One useful number: NaGaSe2 has an ML-estimated thermal conductivity κ of 1.21 W m⁻¹ K⁻¹.
Near room temperature, the ML-estimated thermal conductivity of monoclinic Tl3Ga13S21 (Cm) is 0.062 W/(cm K).
Room-temperature ML-estimated thermal conductivity of Rb6TiTe3O12: 0.55 W/(m K)
Thanks — so Li2Gd3Y3Al2O13 has an ML-estimated room-temperature thermal conductivity of 1.69 W/mK, right?